Estimated by a model fitted to DFT

compound	method	remark	result
LiC(101) on Pr2O2S(01-11)	surrogate r²SCAN+rVV10	-	work of interfacial separation 0.95 J/m2
Cu2CdSnTe4(001) on MgSe2(110)	surrogate r²SCAN+rVV10	-	work of interfacial separation 0.48 J/m2
Fd-3m ZnAl2O4(110) on R-3m NaErS2(10-14)	surrogate r²SCAN+rVV10	-	work of interfacial separation 1.04 J/m2
Pd2Si(0001) on PbTe(100)	surrogate r²SCAN+rVV10	this method failed a lab check: work of separation	work of interfacial separation 1.3 J/m2
P21/c Pd7Se2(001) on I41/amd TiO2(112)	surrogate r²SCAN+rVV10	this method failed a lab check: work of separation	work of interfacial separation 0.82 J/m2
HgIn(01-12) on PrMg2(110)	surrogate r²SCAN+rVV10	-	work of interfacial separation 2.12 J/m2
P63/mmc Zr(0001) on P3221 SiO2(10-11)	surrogate r²SCAN+rVV10	this method failed a lab check: work of separation	work of interfacial separation 3.05 J/m2
P42/mnm V8N(100) on P63/mmc Lu(10-10)	surrogate r²SCAN+rVV10	-	work of interfacial separation 3.75 J/m2
ScB12(110) on Ti3SiC2(0001)	surrogate r²SCAN+rVV10	-	work of interfacial separation 5.51 J/m2
Ag2MoO4(110) on PbTe(110)	surrogate r²SCAN+rVV10	-	work of interfacial separation 0.87 J/m2
Ti-terminated CaTiO3(010) (orthorhombic perovskite structure) covered by Ti(0001)	surrogate r²SCAN+rVV10	this method failed a lab check: a work of adhesion's change between two substrates	work of separation (WoS) 3.13 J/m2
K2PdCl6(111) on MoSe2(0001)	surrogate r²SCAN+rVV10	-	work of interfacial separation 0.28 J/m2
CrGeTe3(0001) on CaF2(111)	surrogate r²SCAN+rVV10	-	work of interfacial separation 0.31 J/m2
P63/mmc Hf(10-10) on R-3 Mo3Te4(10-11)	surrogate r²SCAN+rVV10	-	work of interfacial separation 2.33 J/m2
Im-3m Nb(110) on P4132 Ta3Al2C(100)	surrogate r²SCAN+rVV10	-	work of interfacial separation 4.4 J/m2
NiAs(10-11) on MgB2(10-11)	surrogate r²SCAN+rVV10	-	work of interfacial separation 2.42 J/m2
Ti3Se4(10-10) on Ge(110)	surrogate r²SCAN+rVV10	this method failed a lab check: work of separation	work of interfacial separation 1.45 J/m2
YIr2(111) on ZrIr3(111)	surrogate r²SCAN+rVV10	-	work of interfacial separation 4.68 J/m2
Ru(0001) on N-ended Ta2N(11−21) (ε-Fe2N structure)	surrogate r²SCAN+rVV10	this method has passed no lab check, and failed one on pairs that react	work of separation (WoS) 3.67 J/m2
NiSi2(111) on HfRu(100)	surrogate r²SCAN+rVV10	-	work of interfacial separation 4.63 J/m2
P4/mmm MnPd(001) on Cmc21 Si2N2O(110)	surrogate r²SCAN+rVV10	this method failed a lab check: work of separation	work of interfacial separation 2.08 J/m2
Sr(10-11) on NiSi(011)	surrogate r²SCAN+rVV10	-	work of interfacial separation 2.32 J/m2
MgF2(110) (rutile structure) covered by Al(001)	surrogate r²SCAN+rVV10	this method failed a lab check: a work of adhesion's change between two substrates	work of separation (WoS) 0.41 J/m2
RuIn3(101) on Ca4Bi2O(001)	surrogate r²SCAN+rVV10	-	work of interfacial separation 0.97 J/m2
ZrAl3(001) on Zr5Ge3(10-10)	surrogate r²SCAN+rVV10	-	work of interfacial separation 3.39 J/m2
WSe2(0001) on RbErS2(10-14)	surrogate r²SCAN+rVV10	-	work of interfacial separation 0.33 J/m2
LaAlO3(10−14) (rhombohedral perovskite structure) covered by Pb(111)	surrogate r²SCAN+rVV10	this method failed a lab check: a work of adhesion's change between two substrates	work of separation (WoS) 0.5 J/m2
YB2(10−11) (aluminium diboride structure) covered by Nb(110)	surrogate r²SCAN+rVV10	this method has passed no lab check, and failed one on pairs that react	work of separation (WoS) 3.16 J/m2
MnGa(001) on In(101)	surrogate r²SCAN+rVV10	-	work of interfacial separation 2.39 J/m2
TaP(101) on ZrTe(10-10)	surrogate r²SCAN+rVV10	-	work of interfacial separation 0.71 J/m2
C2221 Y3TaO7(100) on P-4m2 AlInAs2(100) [zincblende (110)]	surrogate r²SCAN+rVV10	-	work of interfacial separation 1.04 J/m2
Mg2NF(001) on Cu2O(110)	surrogate r²SCAN+rVV10	-	work of interfacial separation 1.85 J/m2